Estimated by a model fitted to DFT

When the cubic LiBr(100)/perovskite LaRhO3(001) interface is calculated with ML-predicted r2SCAN+rVV10, the W_sep is 1 J/m².
We ran ML-predicted r2SCAN+rVV10 on the cubic InSb(111)A/rhombohedral RbDyO2(0001) interface and found that its W_sep is 0.3 J/m².
When the cubic ScAl3(100)/hexagonal Hf(10-11) interface is calculated with ML-predicted r2SCAN+rVV10, the W_sep is 3.7 J/m².
We ran ML-predicted r2SCAN+rVV10 on Pnma Nb2C(100) on Cmc21 Rb2S3(110) (remark: this method failed a lab check: work of separation) and found that its W_sep is 1.7 J/m².
We ran ML-predicted r2SCAN+rVV10 on Cu(111) on NbSi2(0001) (C40 structure) (remark: this method has passed no lab check, and failed one on pairs that react) and found that its W_sep is 3.3 J/m².
When Pm-3m Cu3Au(111) on P-4m2 HgCdTe2(100) [zincblende (110)] is calculated with ML-predicted r2SCAN+rVV10 (remark: this method failed a lab check: work of separation), the W_sep is 1.2 J/m².
When the cubic Co2MnSi(110)/Cu3Au-type PaIr3(100) interface is calculated with ML-predicted r2SCAN+rVV10, the W_sep is 4.5 J/m².
We ran ML-predicted r2SCAN+rVV10 on the CrB-type NiB(110)/orthorhombic CaAg(001) interface and found that its W_sep is 2.7 J/m².
When R-3m Pt3Te4(0001) on P-3m1 Ag2F(10-10) is calculated with ML-predicted r2SCAN+rVV10, the W_sep is 0.8 J/m².
When the monoclinic As2S3(010)/orthorhombic CaB2O4(001) interface is calculated with ML-predicted r2SCAN+rVV10, the W_sep is 0.3 J/m².
When P4/mmm CoPt(100) on P-62m TaN(11-20) is calculated with ML-predicted r2SCAN+rVV10, the W_sep is 2.8 J/m².
When the hexagonal ScB2(11-20)/hexagonal YCuO2(10-10) interface is calculated with ML-predicted r2SCAN+rVV10 (remark: this method failed a lab check: work of separation), the W_sep is 2.3 J/m².
We ran ML-predicted r2SCAN+rVV10 on P4/mmm CuAu(001) on R-3c IrF3(01-12) (remark: this method failed a lab check: work of separation) and found that its W_sep is 2.1 J/m².
We ran ML-predicted r2SCAN+rVV10 on the fcc Al(100)/orthorhombic CsCuO(100) interface (remark: this method failed a lab check: work of separation) and found that its W_sep is 0.8 J/m².
We ran ML-predicted r2SCAN+rVV10 on the fluorite-type PtIn2(110)/fcc Pd(110) interface and found that its W_sep is 3.2 J/m².
When P63mc CdBr2(0001) on R-3m SrZrN2(10-14) is calculated with ML-predicted r2SCAN+rVV10, the W_sep is 0.5 J/m².
When Cmc21 SrBi2Ta2O9(100) on P-43m Cu3NbSe4(100) is calculated with ML-predicted r2SCAN+rVV10, the W_sep is 0.6 J/m².
When the tetragonal Pd4S(100)/orthorhombic YGe(001) interface is calculated with ML-predicted r2SCAN+rVV10, the W_sep is 3.4 J/m².
When the bcc Nb(111)/L12 NbRh3(111) interface is calculated with ML-predicted r2SCAN+rVV10, the W_sep is 4.3 J/m².
We ran ML-predicted r2SCAN+rVV10 on the tetragonal CdAs2(100)/tetragonal LaCuOS(101) interface and found that its W_sep is 0.7 J/m².
We ran ML-predicted r2SCAN+rVV10 on Os(0001) on LaOBr(001) (matlockite structure) (remark: this method failed a lab check: a work of adhesion's change between two substrates) and found that its W_sep is 0.6 J/m².
When the orthorhombic HfSi2(001)/orthorhombic Ni2Ge(100) interface is calculated with ML-predicted r2SCAN+rVV10, the W_sep is 3.2 J/m².
We ran ML-predicted r2SCAN+rVV10 on P-1 CaGe2O5(010) on Pnma GeSe(100) and found that its W_sep is 0.4 J/m².
We ran ML-predicted r2SCAN+rVV10 on the rhombohedral InGaZnO4(11-20)/antiperovskite Sr3BiN(110) interface and found that its W_sep is 1.7 J/m².
We ran ML-predicted r2SCAN+rVV10 on Imma Zn2SnO4(010) [spinel (110)] on Fddd Ag2SeO4(011) and found that its W_sep is 1.3 J/m².
When Fm-3m ZrB12(110) on R-3c LaAlO3(11-20) is calculated with ML-predicted r2SCAN+rVV10 (remark: this method failed a lab check: work of separation), the W_sep is 2.3 J/m².
We ran ML-predicted r2SCAN+rVV10 on the orthorhombic Pd2B(010)/tetragonal CuGaS2(101) interface (remark: this method failed a lab check: work of separation) and found that its W_sep is 1.7 J/m².
We ran ML-predicted r2SCAN+rVV10 on the cubic ScPd3(111)/hexagonal MoSe2(0001) interface (remark: this method failed a lab check: work of separation) and found that its W_sep is 1.3 J/m².
When polar orthorhombic hafnia-structured HfO2(210) with a Sn(100) overlayer is calculated with ML-predicted r2SCAN+rVV10 (remark: this method failed a lab check: a work of adhesion's change between two substrates), the W_sep is 0.8 J/m².
When P-3m1 CaMg2N2(10-11) on Fm-3m TbN(100) is calculated with ML-predicted r2SCAN+rVV10, the W_sep is 1.5 J/m².
We ran ML-predicted r2SCAN+rVV10 on the chalcopyrite AgGaTe2(110)/tetragonal FeF2(101) interface and found that its W_sep is 0.4 J/m².
When the bcc Ta(100)/TiSi2(010) [Cmcm] interface is calculated with ML-predicted r2SCAN+rVV10, the W_sep is 4.5 J/m².